Estimates for ideal, clean interfaces

orthorhombic V6Si5(010) deposited on orthorhombic BaSi2O5(100)
functional: surrogate r²SCAN+rVV10
remark: this method failed a lab check: work of separation
interfacial work of separation: 1 J/m^2

Li(110) coating on molybdenum disilicide-structured MoSi2(110)
functional: surrogate r²SCAN+rVV10
remark: this method has passed no lab check, and failed one on pairs that react
interfacial work of separation: 1.8 J/m^2

tetragonal ZrH2(101) deposited on cubic Fe3Si(100)
functional: surrogate r²SCAN+rVV10
interfacial work of separation: 3.1 J/m^2

Fm-3m Ir(111) on C2/m In2Ge2O7(010)
functional: surrogate r²SCAN+rVV10
remark: this method failed a lab check: work of separation
interfacial work of separation: 1.7 J/m^2

Pmmn Ag3Sn(100) on F-43m GaAs(110)
functional: surrogate r²SCAN+rVV10
remark: this method failed a lab check: work of separation
interfacial work of separation: 0.9 J/m^2

Pnma SrZrO3(010) on R-3m NaYS2(10-14)
functional: surrogate r²SCAN+rVV10
interfacial work of separation: 1.8 J/m^2

cubic Ni3Si(110) deposited on orthorhombic W2C(010)
functional: surrogate r²SCAN+rVV10
interfacial work of separation: 5.4 J/m^2

cubic Cu(100) deposited on tetragonal MgF2(110)
functional: surrogate r²SCAN+rVV10
remark: this method failed a lab check: work of separation
interfacial work of separation: 0.6 J/m^2

Fddd TiGe2(001) on P63/mmc MnTe(10-12)
functional: surrogate r²SCAN+rVV10
remark: this method failed a lab check: work of separation
interfacial work of separation: 1.2 J/m^2

tetragonal Cu2ZnGeS4(110) deposited on trigonal Hf2N2S(01-11)
functional: surrogate r²SCAN+rVV10
interfacial work of separation: 0.6 J/m^2

cubic TbZn(100) deposited on cubic Li(100)
functional: surrogate r²SCAN+rVV10
interfacial work of separation: 1.7 J/m^2

P63/mmc Cd(10-11) on Fm-3m BaS(100)
functional: surrogate r²SCAN+rVV10
remark: this method failed a lab check: work of separation
interfacial work of separation: 0.6 J/m^2

tetragonal Pd4S(001) deposited on hexagonal V2AlC(0001)
functional: surrogate r²SCAN+rVV10
interfacial work of separation: 5 J/m^2

Hf(0001) on ZrO2(001) (tetragonal zirconia structure)
functional: surrogate r²SCAN+rVV10
remark: this method failed a lab check: a work of adhesion's change between two substrates
interfacial work of separation: 2.6 J/m^2

Pm-3m TmAu(100) on Pm-3m NiAl(110)
functional: surrogate r²SCAN+rVV10
interfacial work of separation: 2.9 J/m^2

orthorhombic SrSn(001) deposited on hexagonal C(0001)
functional: surrogate r²SCAN+rVV10
interfacial work of separation: 0.3 J/m^2

hexagonal Ti3Al(0001) deposited on hexagonal V2AlC(0001)
functional: surrogate r²SCAN+rVV10
interfacial work of separation: 5.3 J/m^2

tetragonal ZrSiS(001) deposited on hexagonal ZrB2(11-20)
functional: surrogate r²SCAN+rVV10
interfacial work of separation: 1.6 J/m^2

CuZn(110) on ReO3(110) (rhenium trioxide structure)
functional: surrogate r²SCAN+rVV10
remark: this method has passed no lab check, and failed one on pairs that react
interfacial work of separation: 1.1 J/m^2

tetragonal NbRu(101) deposited on tetragonal PbClF(001)
functional: surrogate r²SCAN+rVV10
remark: this method failed a lab check: work of separation
interfacial work of separation: 1.1 J/m^2

Sn(100) coating on rock salt-structured ScN(001)
functional: surrogate r²SCAN+rVV10
remark: this method failed its lab check
interfacial work of separation: 0.8 J/m^2

cubic ScAl3(100) deposited on tetragonal Cu2CdSnS4(001)
functional: surrogate r²SCAN+rVV10
remark: this method failed a lab check: work of separation
interfacial work of separation: 1.6 J/m^2

Ir(001) coating on SiC(10−10) (4H type)
functional: surrogate r²SCAN+rVV10
remark: this method failed its lab check
interfacial work of separation: 4 J/m^2

cubic Mo3Si(111) deposited on cubic Cu(111)
functional: surrogate r²SCAN+rVV10
interfacial work of separation: 3.5 J/m^2